Estimates for ideal, clean interfaces

{"compound": "SrTl(110) [Pm3̄m] grown on Ca₃GeO(121) [Imma]", "method": "surrogate r2SCAN+rVV10", "remark": "this method failed a lab check: work of separation", "work of separation per unit area [J/m^2]": 0.9}
{"compound": "ScGe(111) [Cmcm] grown on SrAl₄O₇(110) [C2/c]", "method": "surrogate r2SCAN+rVV10", "remark": "this method failed a lab check: work of separation", "work of separation per unit area [J/m^2]": 1.6}
{"compound": "film of Rh(001) on V₂C(110)", "method": "surrogate r2SCAN+rVV10", "remark": "this method has passed no lab check, and failed one on pairs that react", "interface separation energy [J/m^2]": 5.5}
{"compound": "TaGe₂(0001) [P6₂22] grown on CrB₄(001) [Pnnm]", "method": "surrogate r2SCAN+rVV10", "work of separation per unit area [J/m^2]": 3.5}
{"compound": "Ti₆O(0001) [P3̄1c] grown on SrSb₂O₆(112̄0) [P3̄1m]", "method": "surrogate r2SCAN+rVV10", "remark": "this method failed a lab check: work of separation", "work of separation per unit area [J/m^2]": 5.6}
{"compound": "F-43m BP(110) on P42/m PdS(100)", "method": "surrogate r2SCAN+rVV10", "work of separation per unit area [J/m^2]": 1.1}
{"compound": "P63/mmc Ti2InN(10-10) on I4/mmm HfH2(112)", "method": "surrogate r2SCAN+rVV10", "work of separation per unit area [J/m^2]": 1.2}
{"compound": "I4/mcm Ni2B(101) on Fm-3m YP(100)", "method": "surrogate r2SCAN+rVV10", "work of separation per unit area [J/m^2]": 2.5}